Estimates, from a fitted model

# ML-estimated electronic dielectric constant; ML-estimated Debye θ [kelvins]; ML-estimated band gap [eV]; ML-estimated formation enthalpy [eV per atom]
Ag4Re6Se0.7S10.3 is 11.0, 190, 1.19, -0.43
RbK3O2 is 2.88, 250, 2.83, -1.27
Ni2.7168Mn0.1132O4 is 7.0, 530, 1.44, -1.12
Dy2KBr7 is 3.23, 130, 4.87, -2.14
Sr3NiNb2O9 is 4.53, 470, 3.27, -2.98
F7Li3Pt is 2.36, 350, 3.51, -2.42
KHg3I6Br is 4.87, 92, 2.49, -0.60
ZnSi3Cl14 is 2.67, 170, 6.43, -1.45